# Properties predicted by machine learning

| formula | symmetry | case | functional | remark | result |
|---|---|---|---|---|---|
| GaAl3As4 | P-43m | Fe on Ga's site, in the growth that favours it most | ML-r²SCAN with HSE06 band edges | further charges may be stable | ΔHf (EF = E_VBM + Eg/2) 1.1 eV |
| calcium gallium arsenide Ca5Ga2As6 | Pbam, No. 55 | oxygen dopant on an arsenic site (O_{As}), in the growth that favours it most | ML-r²SCAN+rVV10 with HSE06 band edges | further charges may be stable | ΔHf (EF = E_VBM + Eg/2) 1.7 eV |
| KAsF6 | R-3m, No. 166 | phosphorus dopant on an arsenic site (P_{As}), in the growth that favours it most | ML-r²SCAN with HSE06 band edges | further charges may be stable | ΔHf (EF = E_VBM + Eg/2) -0.2 eV |
| BaAg2SiTe4 | I222, No. 23 | interstitial hydrogen atom (H_{i}) | an ML model of the study of a defect (r²SCAN+rVV10, against HSE06's band edges) | further charges may be stable | defect formation enthalpy at mid-gap EF under the growth conditions most favourable to the defect 1.1 eV |
| ZnGa2AsTe2 | P-1, No. 2 | silicon dopant on an arsenic site (Si_{As}), in the growth that favours it most | ML-r²SCAN+rVV10 with HSE06 band edges | further charges may be stable | ΔHf (EF = E_VBM + Eg/2) 0.4 eV |
| Be2Si2GeAs2P3 | P-1, No. 2 | vacancy on the silicon sublattice (V_{Si}), in the growth that favours it most | ML-r²SCAN with HSE06 band edges | further charges may be stable | ΔHf (EF = E_VBM + Eg/2) 1.9 eV |
| Sr3MgO4 | Cmmm | Cl on O's site, in the growth that favours it most | ML-r²SCAN with HSE06 band edges | further charges may be stable | ΔHf (EF = E_VBM + Eg/2) 0.1 eV |
| Sb2OSe2 | P-1, No. 2 | vacancy on the antimony sublattice (V_{Sb}), in the growth that favours it most | ML-r²SCAN+rVV10 with HSE06 band edges | further charges may be stable | ΔHf (EF = E_VBM + Eg/2) 1.5 eV |
| MgSc2Se2S2 | R-3m | Se vacancy, in the growth that favours it most | ML-r²SCAN+rVV10 with HSE06 band edges | further charges may be stable | ΔHf (EF = E_VBM + Eg/2) 1.1 eV |
| barium zirconium oxide Ba2ZrO4 | I4/mmm, No. 139 | iridium dopant on a zirconium site (Ir_{Zr}), in the growth that favours it most | ML-r²SCAN with HSE06 band edges | further charges may be stable | ΔHf (EF = E_VBM + Eg/2) 0.4 eV |
| PbBr2 | Pca21 | Se on Br's site | an ML model of the study of a defect (r²SCAN, against HSE06's band edges) | further charges may be stable | defect formation enthalpy at mid-gap EF under the growth conditions most favourable to the defect 0.3 eV |
| HgGa4As4Se | R3m, No. 160 | oxygen dopant on an arsenic site (O_{As}), in the growth that favours it most | ML-r²SCAN+rVV10 with HSE06 band edges | further charges may be stable | ΔHf (EF = E_VBM + Eg/2) 2.1 eV |